Machine-learning estimates, not calculations

Calculations on diffusion of interstitial vanadium in 3C-silicon carbide (F-43m, no. 216) (charge state +4) with ML-r²SCAN yield a migration barrier of 3.05 eV.